## amorphous silicon tantalum gallium oxide (Si$_{0.45}$Ta$_{0.36}$Ga$_{0.19}$O$_{2.085}$)
ML-r²SCAN with HSE06's shift results
remark: a learned potential made the glass; this method failed a lab check
estimated Tauc optical gap: 5.11 eV

## H$_{3}$C$_{4}$N$_{5}$ (P$\bar{6}$, No. 174)
ML-r²SCAN+rVV10 results
estimated band-gap energy: 2.95 eV